Surrogate-model predictions

With surrogate r2SCAN+rVV10, we obtain for Co2AlSi2(01-11) [P-3m1] on top of SrWO4(101) [I41/a] (remark: this method failed a lab check: work of separation) an ideal work of separation (W_sep) of 0.7 J/m^2. Calculations on SiSe2(110) [Ibam] on top of AlAs(110) [F-43m] with surrogate r2SCAN+rVV10 yield an ideal work of separation (W_sep) of 0.3 J/m^2. Calculations on ScSe(100) [Fm-3m] on top of Cu2ZnSiTe4(001) [I-42m] with surrogate r2SCAN+rVV10 (remark: this method failed a lab check: work of separation) yield an ideal work of separation (W_sep) of 0.5 J/m^2. Calculations on Hf2Ge(101) [I4/mcm] on top of RbNdSe2(10-14) [R-3m] with surrogate r2SCAN+rVV10 (remark: this method failed a lab check: work of separation) yield an ideal work of separation (W_sep) of 1.2 J/m^2. Calculations on ScN(100) [Fm-3m] on top of SrS(100) [Fm-3m] with surrogate r2SCAN+rVV10 yield an ideal work of separation (W_sep) of 0.5 J/m^2. With surrogate r2SCAN+rVV10, we obtain for Ta6S(001) [C2/c] on top of VH2(111) [Fm-3m] an ideal work of separation (W_sep) of 3.4 J/m^2. Calculations on Bi2O3(010) [P21/c] on top of AlSb(110) [F-43m] with surrogate r2SCAN+rVV10 yield an ideal work of separation (W_sep) of 0.4 J/m^2. Calculations on PrH2(110) [Fm-3m] on top of Fe3Si(100) [Fm-3m] with surrogate r2SCAN+rVV10 yield an ideal work of separation (W_sep) of 2.5 J/m^2.